Estimates, from a fitted model

Columns: ML-estimated forbidden gap [electron volts]; ML-estimated volume per atom [Å³]
In3N3O20Sr6Zr, 3.78, 13.31
Rb6La9CoIn3S22, 2.21, 27.0
As0.1P0.9, 0.39, 19.95
lutetium(III) selenide (Lu2Se3), 2.41, 27.0
Sn3H4C4O4Br4, 3.44, 17.86
Tb2HfS5, 1.48, 20.0
NaCo0.6Mn0.4PO4, 3.75, 11.67
SrSn0.9Al0.1O3, 4.35, 12.91
Li0.85Cu0.15CrSe2, 0.90, 18.52
PbPt(ClO3)4, 2.83, 15.63
Ba2P3HO9, 7.32, 14.39
MgFe4CuO8, 1.75, 10.57
BaTe4Ag2Si, 1.30, 31.2
CdI4K2, 3.61, 42.5
CsPb2Cl4.68Br0.32, 4.30, 30.4
Tb0.08Pr0.92As2, 0.52, 23.7
LiNb3(LaO3)4, 1.27, 12.97
Sr3AsN, 1.21, 26.0
GaAgGe2S2O4 [Fdd2, no. 43], 3.27, 17.56
Ca3Si0.18Ge0.82O, 0.82, 21.3
Na0.25Ag0.75Br [Fm-3m, no. 225], 2.79, 25.6
PS2, 3.14, 24.1
InAs0.82Sb0.18, 0.23, 29.0
Sr2BaTe3, 3.32, 38.6
Ca0.29Sr1.71ZnWO6, 3.64, 12.47
Ga0.9Hg0.5Sb0.5Te0.1, 0.55, 25.2
Tl5As3S3 [Pmm2, no. 25], 0.93, 27.0
CuIn0.55Al0.45S2, 2.19, 19.90
As0.5Hf0.5N0.5Se1.5, 1.23, 22.5
Ru0.1Pt0.9O2, 1.11, 10.98
Li2Al2SnS6, 3.22, 21.4
Al7Sb3P4, 1.79, 23.8